formula, theory, remark, result
"GeSn (Sn fraction 0.125)/ZnCdSe (Zn fraction 0.8125) heterostructure, pseudomorphic on InP(001)", ML-HSE06 with spin–orbit coupling, this method failed a lab check, valence band discontinuity ΔEv (positive if higher in Ge0.875Sn0.125) 1.43 eV
In0.25Al0.6875Ga0.0625As/GaAs0.8125Sb0.1875 on In0.625Al0.375As(001), ML-HSE06 with spin–orbit coupling, this method failed a lab check, valence band discontinuity ΔEv (positive if higher in In0.25Al0.6875Ga0.0625As) -0.58 eV